Estimates from a network trained on simulations for real and hypothetical materials

| crystal | functional | remark | formation energy [eV/atom] |
|---|---|---|---|
| amorphous As66Sr34 oxide | ML-r2SCAN meta-GGA | a learned potential made the glass | -2.29 |